Estimates for ideal, clean interfaces

## film of LaMg(111) on AlF3(0001)
surrogate r2SCAN+rVV10 results
remark: this method failed a lab check: work of separation
work of separation W_sep: 1.6 J/m²

## Pnma YF3(010) on R-3m RbPrSe2(10-14)
surrogate r2SCAN+rVV10 results
work of separation W_sep: 0.5 J/m²